ML estimates for known or invented materials (not calculations):

[ML-r²SCAN] LaRh2PSb (P4/nmm, #129): elastic constant (C66) = 49.9 GPa
[ML-r²SCAN] LaCo5 (Imma): elastic constant (C66) = 39.4 GPa
[ML-r²SCAN] VFe2Cu (P4/mmm): elastic constant (C66) = 126.3 GPa
[ML-r²SCAN] Nb2Rh2Pd (P4/mbm, #127): elastic constant (C66) = 81.7 GPa
[ML-r²SCAN] Sr3Cu3Zn (Imm2, #44): elastic constant (C66) = 18.8 GPa
[ML-r²SCAN] Bi2CuRhSe6 (P21/c, #14): elastic constant (C66) = 20.6 GPa
[ML-r²SCAN] AgRhSe4 (P2/m, #10): elastic constant (C66) = 33.3 GPa
[ML-r²SCAN] Be2ZrSi8O20 (C2/m, #12): elastic constant (C66) = 47.1 GPa
[ML-r²SCAN] La3AlSb4Rh2Au2 (P-4m2, #115): elastic constant (C66) = 28.9 GPa
[ML-r²SCAN] Ba5ThSi8C3O29 (I422, #97): elastic constant (C66) = 38.4 GPa
[ML-r²SCAN] Gd3Mg6Cu2Mo (Amm2): elastic constant (C66) = 41.8 GPa
[ML-r²SCAN] RuCr2Pt2 (P4/mmm, #123): elastic constant (C66) = 87.7 GPa